Compound, Space group, Case, Functional, Remark, Result
glassy 54.4Ta2O5·40SiO2·5.6Sc2O3, -, -, ML-r2SCAN+rVV10, a learned potential made the glass, formation energy -3.05 eV/atom
Al8InGaP10, I-4, Pt on Al's site, "an ML model of the study of a defect (r2SCAN+rVV10, against HSE06's band edges)", further charges may be stable, "defect's formation energy in mid-gap, under the growth that favours it 2.89 eV"
K10Mn3Zn6In2Se17, "I41/a, No. 88", -, ML-r2SCAN+rVV10, without LO-TO splitting, highest zone-center phonon 260 cm-1
NaCuPaSe3, "Cmcm, No. 63", Vac_Pa, ML-HSE06, further charges may be stable, transition level above valence band (0/-1) 0.65 eV
HfZr4C(10-1), "C2/c, No. 15", -, ML-RPBE, -, adsorption energy of CO by RPBE -3.36 eV
Pd17Ge9, "Cm, No. 8", -, ML-r²SCAN, -, predicted band gap 0.00 eV
Yb2AlSi2, P4/mbm, (110) surface, ML-r²SCAN, -, adsorption energy of O by r2SCAN -2.51 eV
Ca2V2O7 (calcium pyrovanadate), "C2/m, No. 12", "F_O, at the defect's most favorable μ limit", ML-r2SCAN with HSE06 band edges, further charges may be stable, formation energy with Fermi level in mid gap 0.12 eV
TiO2(112) (I41/amd)/sillenite Bi12GeO20(110), -, -, ML-r2SCAN+rVV10 with HSE06 band edges, -, valence offset (film less substrate) -1.17 eV
C4H6Cl2O6, "P-1, No. 2", -, ML-r2SCAN+rVV10, -, electron effective mass 4.6 m_e
WSi2, C2/m, (131) surface, ML-RPBE, -, adsorption energy of S by RPBE -1.41 eV
cubic ZnSe(110)/monoclinic As2Te3(001), -, -, ML-r2SCAN+rVV10 with HSE06 band edges, -, valence offset (film less substrate) -0.88 eV
BrAlS2, "I-42d, No. 122", S_i, ML-DD-RSH-CAM, further charges may be stable, transition level above valence band (+1/0) 1.39 eV
amorphous S81Y19 oxynitride with 34% N, -, -, an ML model of a learned potential, -, density 3.54 g/cm³
PtVSbS6(20-1), "P2/m, No. 10", -, ML-r2SCAN+rVV10, -, surface energy 0.20 J/m2
Sr24Ca7Al3O23, "P6/mmm, No. 191", -, ML-r2SCAN+rVV10, -, predicted band gap 0.00 eV